{"compound": "film of IrSi(011) (Pnma) on InS(0001) (R3m)", "method": "ML-r2SCAN+rVV10 with HSE06 band edges", "remark": "this method failed a lab check", "electron barrier height [eV]": -0.05}
{"compound": "film of FeSn2(100) (I4/mcm) on ZnSnP2(101) (I-42d)", "method": "ML-r2SCAN+rVV10 with HSE06 band edges", "remark": "this method failed a lab check", "electron barrier height [eV]": 1.00}
{"compound": "film of NbAs(101) (I4_1md) on Pr2O2Se(0001) (P-3m1)", "method": "ML-r2SCAN+rVV10 with HSE06 band edges", "remark": "this method failed a lab check; 4f levels left out", "electron barrier height [eV]": 1.01}
{"compound": "Pm-3m LaPd3(110) on P-4m2 InGaAs2(100) [zincblende (110)]", "method": "ML-r2SCAN+rVV10 with HSE06 band edges", "remark": "this method failed a lab check", "electron barrier height [eV]": 0.22}